# Values estimated by a neural network for real and hypothetical materials (not simulated directly)

We ran ML-r2SCAN+rVV10 with HSE06 band edges on the orthorhombic MoO₃ (100)/cubic Si (100) heterointerface and found that its ΔEv (MoO₃ relative to Si) is -2.40 eV.
When the cubic SrS (100)/cubic YN (100) heterointerface is calculated with ML-r2SCAN+rVV10 with HSE06 band edges, the ΔEv (SrS relative to YN) is -1.46 eV.
We ran ML-r2SCAN+rVV10 with HSE06 band edges on P42/mnm SnO2(110) on R3m InSe(0001) and found that its ΔEv (SnO₂ relative to InSe) is -2.99 eV.
We ran ML-r2SCAN+rVV10 with HSE06 band edges on Pbam PbZrO3(001) on I4mm BaSrTi2O6(110) [perovskite (100)] and found that its ΔEv (PbZrO₃ relative to BaSrTi₂O₆) is 0.54 eV.